Crystal & Symmetry & System & Functional & Remark & Result \\
\hline
In1 Ni1 Sb1 & F-43m & - & ML-r2SCAN meta-GGA & - & E_form -0.18 eV atom⁻¹ \\
Cr2MnAuBr6 & P1 & - & ML-r²SCAN+U+rVV10 & - & hole mass 3.9 m0 \\
In1 S3 Sc1 & R3c & - & ML-r2SCAN meta-GGA & - & high-frequency dielectric constant ε∞ (r2SCAN) 7.74 \\
K3Li(SO4)2 & P-3m1 & - & ML-r2SCAN meta-GGA & without LO-TO splitting & highest optical phonon frequency at Γ 1193 cm-1 \\
Ga1 Se4 Sn2 Zn1 & I-42m & neutral zinc vacancy (VZn), zinc-rich environment & ML-r²SCAN+rVV10 & - & E_form 0.44 eV \\
CdZnTe2 (001)–ScAu interface & - & - & ML-r²SCAN with HSE06 band edges & this method failed a lab check & n-type Schottky barrier 0.46 eV \\
copper (Cu) & I4/mmm & isolated Ti solute atom & ML-r2SCAN meta-GGA & - & dissolution energy from the elemental solute 0.22 eV \\
Mo1 S4 W1 (11-22) & P-6m2 & - & ML-r2SCAN meta-GGA & - & valence band maximum below the vacuum level 5.28 eV \\
Li2Mn2GaTe5 & P21 & neutral Mn vacancy, Mn-rich & ML-r²SCAN+rVV10 & - & E_form 2.47 eV \\
Cs3 I1 O4 Te1 & P3m1 & - & ML-r2SCAN meta-GGA & - & ε(0) 5.99 \\
Mg2 N2 Ti1 & P-3m1 & - & ML-r2SCAN meta-GGA & - & electron-phonon resistivity at 300 K 17.0 uOhm cm \\
Mo1 S6 Ta1 Tc1 & P1 & temperature: 300 & ML-r²SCAN+rVV10 & - & isotopically pure average lattice thermal conductivity at room temperature (r2SCAN, BTE) 45 W/m·K \\
As1 Cd1 K1 & Pbca & neutral cadmium vacancy (VCd), cadmium-rich environment & ML-r²SCAN+rVV10 & - & E_form 1.64 eV \\
amorphous Ge22S62Se16 & - & - & ML-r²SCAN+rVV10 & a learned potential made the glass & Young's modulus E 11.6 GPa \\
BaSi7P10 & P1 & - & ML-evGW0 & - & predicted Eg 1.56 eV \\
I4_1/amd TiO2 (112) on Pnma NdGaO3 (001) & - & - & ML-r²SCAN+rVV10 & this method failed a lab check & work of interfacial separation 2.41 J m⁻² \\